{"formula": "Y8SiIn2", "sg": "C2/m", "xc": "ML-r²SCAN", "interband ε2 (1.25 eV)": 27.3}
{"formula": "Y3Mn5Fe12Ge21", "sg": "P63/mmc", "xc": "ML-r²SCAN", "interband ε2 (1.25 eV)": 28.3}
{"formula": "Ta2Nb3Bi4Au13", "sg": "P3c1", "xc": "ML-r²SCAN", "interband ε2 (1.25 eV)": 33.7}
{"formula": "ScTa4Cr5", "sg": "P4/mmm", "xc": "ML-r²SCAN", "interband ε2 (1.25 eV)": 22.3}
{"formula": "Cr5Cu5Sb2Rh12", "sg": "I4/mmm", "xc": "ML-r²SCAN", "interband ε2 (1.25 eV)": 45.8}
{"formula": "La3Ga4", "sg": "Cmcm", "xc": "ML-r²SCAN", "interband ε2 (1.25 eV)": 28.0}
{"formula": "Ag2InGa2", "sg": "C2/m", "xc": "ML-r²SCAN", "interband ε2 (1.25 eV)": 38.8}
{"formula": "Zn2Co2Ni2InAl", "sg": "P-4m2", "xc": "ML-r²SCAN", "interband ε2 (1.25 eV)": 29.7}
{"formula": "YPd2SnSb", "sg": "P4/nmm", "xc": "ML-r²SCAN", "interband ε2 (1.25 eV)": 16.0}
{"formula": "Ca4HfScN8", "sg": "P2/m", "xc": "ML-r²SCAN", "interband ε2 (1.25 eV)": 4.20}
{"formula": "PtIn2", "sg": "Pnnm", "xc": "ML-r²SCAN", "interband ε2 (1.25 eV)": 20.0}
{"formula": "CoIr2Zn", "sg": "P4/mmm", "xc": "ML-r²SCAN", "interband ε2 (1.25 eV)": 39.5}